compound	space group	method	result
CuInAs2S5	Cmc21	ML-r2SCAN shifted to the HSE06 gap	estimated E_onset − Eg 0.272 eV
TaSe	P6_3/mmc, hexagonal	ML-r²SCAN	vibrational free energy F_vib at T = 200 K 5.6 meV per atom
SrNbCu4PPt3	Cccm, orthorhombic	ML-r²SCAN	ε2 at 0.75 eV excluding the intraband (Drude) term 30.4
MnIn	P4/mmm, tetragonal	ML-r²SCAN	stiffness coefficient c66 39.6 GPa